These calculated values have been blurred a little, so none is exact.

The predicted 3D migration energy barrier Em for K migration by the interstitial mechanism in Sc2O3 (Ia-3, bixbyite, charge +1), using approximate r2SCAN meta-GGA, is 2.0 eV.
If approximate HSE06 hybrid DFT is used for interstitial Ru diffusion in zircon-type ZrSiO4 (I4_1/amd, q=+2) (remark: At the highest saddle the closed shell isn't the lowest electronic state; If the spin changes on the way, to 2 unpaired electrons, the barrier in r2SCAN could be as low as 1.82 eV; If the spin changes on the way, to 2 unpaired electrons, the barrier in HSE06 could be as low as 1.93 eV), the resulting migration barrier along [0 0 1] is about 2.1 eV.
Turning to interstitial Ru diffusion in bulk 2H-WSe2 (P6_3/mmc, q=0, unpaired electrons: 2), the approximate r2SCAN meta-GGA 2D migration barrier in the (0 0 1) plane amounts to 1.26 eV.
Applied to interstitial Al diffusion in zinc-blende ZnS (F-43m, q=+1), approximate HSE06 hybrid DFT gives the 3D migration energy barrier Em as 1.25 eV.
Density functional theory with approximate r2SCAN meta-GGA puts the 3D migration energy barrier Em for migration of the N_Se–V_Se pair in zinc-blende ZnSe (F-43m, q=-1) at 2.22 eV.
Next is interstitial Ag diffusion in hexagonal BN (P6_3/mmc, q=0, unpaired electrons: 1), where approximate HSE06 hybrid DFT puts the 2D migration barrier in the (0 0 1) plane at 0.06 eV.
For vanadium migration by the interstitial mechanism in SnO2 (P42/mnm, rutile, charge +4, unpaired electrons: 1), the approximate r2SCAN meta-GGA migration barrier along [0 0 1] is about 0.2 eV.
If you need the migration barrier along [0 0 1] for interstitial Pt diffusion in zircon-type ZrSiO4 (I4_1/amd, q=0), approximate HSE06 hybrid DFT gives about 0.5 eV.
The table lists the approximate r2SCAN meta-GGA 2D migration barrier in the (0 0 1) plane for interstitial Zn diffusion in hexagonal La2O3 (P-3m1, q=0) as 1.00 eV.
Applied to interstitial Ti diffusion in zinc-blende BAs (F-43m, q=0, unpaired electrons: 2), approximate r2SCAN meta-GGA gives the 3D migration energy barrier Em as about 2.20 eV.
If approximate HSE06 hybrid DFT is used for interstitial S diffusion in diamond-cubic C (Fd-3m, q=0), the resulting 3D migration energy barrier Em is 3.89 eV.
Q: What is the approximate HSE06 hybrid DFT migration barrier along [0 1 0] for interstitial K diffusion in monoclinic ZrO2 (P2_1/c, q=+1)? A: about 1.90 eV.
If you need the 3D migration energy barrier Em for migration of the Nb_Ru–V_Ru pair in hcp Ru (P6_3/mmc), approximate r2SCAN meta-GGA gives 2.0 eV.
